Machine-learning estimates, not calculations

| compound | theory | interfacial work of separation [J/m²] |
|---|---|---|
| Pnma ZrGe(001) on P63/m Nb3Se4(10-10) | ML-predicted r²SCAN+rVV10 | 1.48 |